At the ML-HSE06 level, the (102) surface of MgZn3S4 [I-42m] (from the bulk band edges) shows a valence band maximum below the vacuum level of 6.88 eV.
According to ML-r2SCAN, RuCa3SrBaO7 [R3c, no. 161] (T = 300 K) has a lattice thermal conductivity without isotope scattering of 2.99 W/m·K.
According to ML-HSE06, H in an interstitial position in indium(III) sulfide [R-3m, no. 166] (remark: further charges may be stable) has a (+/0) level relative to the valence band maximum of 1.53 eV.
At the ML-r2SCAN level, a neutral O vacancy in Sc2Mg2O5 [Cm, no. 8] (O-rich) shows a formation energy of 6.84 eV.
At the ML-r²SCAN with HSE06's shift level, glassy Si0.61B0.39O1.523N0.188 (remark: a learned potential made the glass; this method failed a lab check) shows an estimated Tauc gap energy ET of 6.27 eV.
According to ML-r²SCAN with HSE06 band edges, Na on Zn's site in SrZnAsF [P4/nmm] (in the growth that favours it most) (remark: further charges may be stable) has a formation energy for EF in the middle of the band gap of 0.08 eV.
At the ML-r2SCAN level, Sr2AlIn6Co7Sb [R3m] shows a bare plasma frequency ωpl of 1.97 eV.
According to ML-r²SCAN with HSE06's shift, glassy 86.6TiO2–10.3HfO2–3.1Bi2O3 (mol%) (remark: a learned potential made the glass; this method failed a lab check) has an estimated Tauc gap energy ET of 3.94 eV.
At the ML-HSE06 level, Mn2S2Se [R-3m, no. 166] shows an estimated bandgap of 0.00 eV.
According to ML-r²SCAN+rVV10, La(0001) (P63/mmc) on Cu15Si4(110) (I-43d) (remark: this method failed a lab check) has an ideal work of separation (W_sep) of 2.80 J m-2.
According to ML-r²SCAN with HSE06 band edges, Sr-site K in SnFe2In3Ta2Sr4O18 [P1, no. 1] (remark: further charges may be stable) has a (0/-) level relative to the valence band maximum of 0.72 eV.
At the ML-HSE06 level, Na14Ti7Ge8MoO40 [P4/nmm, no. 129] shows an ε(0) of 20.1.
According to ML-r²SCAN+rVV10, HgFe2S4 [Fd-3m] has a G-modulus of 27.5 GPa.
At the ML-r2SCAN level, the crystalline Ti3TaN4/a-Al2O3 interface, with 4.5 O/nm² at the interface (remark: a learned potential made the glass; this method failed a lab check) shows an effective workfunction Φ_eff of 5.22 eV.
At the ML-r²SCAN with hybrid band edges level, a-Ti0.9Nb0.1O2.05 in contact with SiGe (remark: a learned potential made the glass; this method failed a lab check) shows a ΔEc (insulator minus the semiconductor) of 0.44 eV.
According to ML-r2SCAN, amorphous SiO2/HfO2 with a mixed-oxide dipole layer (50% Li, 50% Ge) (remark: a learned potential made the glass; this method failed a lab check; the HfO2 is largely crystalline) has a ΔVth of -0.537 V.